Task: estimate the ML-r2SCAN meta-GGA result for the (001) surface plane of MnAlZr2O5N in P-1.
Answer: IP 4.69 eV